ML-r2SCAN+rVV10 gives ZnPTeO2 (C2/m) an energy difference between the first and second conduction bands of 0.7 eV.
ML-DFT (r2SCAN) predicts that K1 Sb1 Se3 (Fd-3m) has an energy difference between the first and second conduction bands of 0.2 eV.
ML-r2SCAN+rVV10 gives ordered SrSe0.75S0.25 (P2/c) an energy difference between the first and second conduction bands of 0.0 eV.
ML-DFT (r2SCAN) predicts that C8H15B9O2Ru (P21) has an energy difference between the first and second conduction bands of 0.0 eV.
ML-r2SCAN+rVV10 predicts that ordered AgTe0.5Se0.5S (Cmc21) has an energy difference between the first and second conduction bands of 0.0 eV.
ML-r2SCAN+rVV10 gives Bi1 Cs2 P2 S7 (C2/c) an energy difference between the first and second conduction bands of 0.0 eV.
ML-DFT (r2SCAN) gives NaHoS2 (R-3m) an energy difference between the first and second conduction bands of 2.7 eV.
ML-r2SCAN+rVV10 predicts that Cl3 I1 Nb1 (Immm) has an energy difference between the first and second conduction bands of 0.2 eV.